- Zr<sub>3</sub>IrCu<sub>2</sub>Al<sub>3</sub> (No. 111): ML-r2SCAN, quasi-harmonic to first order mean linear thermal expansion coefficient at 300 K from r2SCAN 8.9 ppm/K
- AgIn<sub>3</sub>P<sub>2</sub>Te<sub>2</sub> (No. 115): ML-r2SCAN+rVV10 average lattice thermal conductivity κ<sub>L</sub> at 300 K without isotope scattering (Boltzmann transport equation, r2SCAN) 2.01 W/mK
- EuPtIn<sub>2</sub> (No. 63): ML-DFT-PBEsol electron-phonon resistivity at 300 K 21.1 μΩ-cm
- BaPbBr<sub>4</sub> (No. 15): ML-r2SCAN+rVV10 estimated band gap 3.84 eV